Surrogate-model predictions

[ML-estimated HSE06] fluorite CaF2, complex of As substituting for Ca and Na replacing a Ca atom (remark: shallow levels aren't counted): E(-2/-4) − E_VBM = 8.29 eV